Estimates only: a machine-learned model predicted what each named method would give, and no value below is a calculation or measurement. Some random noise has been added.

With the surrogate r2SCAN+rVV10 functional, the relaxed separation energy per unit area for a layer of In (101) on a substrate of Nb-terminated NbB₂ (0001) (aluminium diboride type) with 6.7 O atoms per square nanometre sandwiched between them (remark: this method has passed no lab check, and failed one on pairs that react) works out to about 1.24 J/m2.
The complex binding energy (neutral defects, positive = bound) for the Ca_Ge-Ca_Ge complex in zinc-blende Si0.5Ge0.5 (No. 216, long-range-ordered alloy), according to surrogate HSE06 hybrid DFT, is 1.9 eV.
Turning to the vacancy-centred Bi3InV cluster in diamond-cubic Ge (Fd-3m), the surrogate HSE06 hybrid DFT total neutral-cluster binding energy amounts to 5.8 eV.
Here the relaxed adhesion energy (work per area to split the interface, minimized over which surface keeps the impurity) for W₂C (111) (ζ-Fe2N type) covered first with S at an areal density of 6.8 nm^-2 and then with Ga (010) (remark: not checked against measurements) is given by surrogate r2SCAN meta-GGA as 0.8 J/m2.
Next is Sc incorporated on the Ge sublattice paired with Zr at an interstitial site ($\mathrm{Sc_{Ge}}$–$\mathrm{Zr_{i}}$) in zincblende Si$_{0.5}$Ge$_{0.5}$ (F$\bar{4}$3m, cubic, ordered alloy phase), where surrogate HSE06 hybrid DFT puts the binding energy for neutral pair from neutral constituents (> 0 is attractive) at about 2.0 eV.
For interstitial B paired with Fe substituting for Al (B_i–Fe_Al) in B3 aluminium arsenide, the complex binding energy (neutral defects, positive = bound) at the surrogate HSE06 hybrid DFT level of theory is about 3.06 eV.
Note that the surrogate HSE06 hybrid DFT binding energy E_b for neutral defects (positive if bound) for Be on Si's site next to Br on C's site in 3C-SiC (F-43m) is about 5.1 eV.
Evaluating the relaxed separation work for Cr (110) bonded to Pb-terminated PbTiO₃ (100) (tetragonal perovskite type) with 0.62 ML of N in between (remark: this method failed a lab check: a work of adhesion's change between two substrates) with surrogate r2SCAN+rVV10 gives about 0.6 J/m2.
Here the trap binding energy (last interstitial only, all species neutral, positive if trapped) for the Ag interstitial held at a monovacancy with two In substituted in its first shell in diamond-cubic Ge (Fd-3m) is given by surrogate HSE06 hybrid DFT as 2.59 eV.
